dysprosium oxide chloride in P4/nmm by ML-DFT (r2SCAN) -> bulk modulus 84 GPa
Ge (100) covered by La3In by ML-DFT (r2SCAN) -> interface energy -1.94 J/m²
BiNb2O7 in P1 by ML-r²SCAN+rVV10 -> estimated band gap 1.46 eV
Cu2ZnGeS4 (001)/CaSnF6 (11-20) heterostructure by ML-r²SCAN+rVV10 with HSE06 band edges -> valence offset (film less substrate) 6.35 eV
GaAlN2 in P3m1, Ni dopant on an Al site by ML-r²SCAN with HSE06 band edges (remark: further charges may be stable) -> transition level above valence band (+1/0) 0.63 eV
Mg2FeVO6 in R3, at 300 K by ML-DFT (r2SCAN) -> isotopically pure lattice thermal conductivity 6.1 W/(m K)
Hf3Pd on amorphous HfSiO4 by ML-DFT (r2SCAN) (remark: a learned potential made the glass) -> unrelaxed work of separation 2.80 J/m²
Ra2P in C2/m by ML-DFT (r2SCAN) -> estimated band gap 0.00 eV
amorphous Ge36Si9S55 by ML-DFT (r2SCAN) (remark: a learned potential made the glass) -> static dielectric constant 12.9
(091) KNaNbOF5 surface in Pna21 by ML-DFT (r2SCAN) -> surface energy 0.29 J/m²
N-terminated diamond (110) covered by Sc5Si3 by ML-r²SCAN with HSE06 band edges (remark: this method failed a lab check) -> electron barrier 2.63 eV
Ca2In2GaPd2 in P-6 by ML-DFT (r2SCAN) -> shear modulus 22.5 GPa
In0.3125Ga0.6875As0.75Sb0.25/In0.5Ga0.5As0.125P0.875 on InAs(001) by ML-HSE06 + SOC (remark: this method failed a lab check) -> electron barrier from the first layer into the second 0.31 eV
In0.5Al0.3125Ga0.1875P/InAlAs (6.25% In), pseudomorphic on GaAs(001) by ML-HSE06 + SOC (remark: this method failed a lab check) -> electron barrier from the first layer into the second -0.09 eV
Ca2AgZn in Amm2 by ML-DFT (r2SCAN) -> energy of formation -0.27 eV per atom
a-Si20.1Al17.9Zn4.7O28.7N28.7 by ML-DFT (r2SCAN) (remark: a learned potential made the glass) -> static dielectric constant 8.7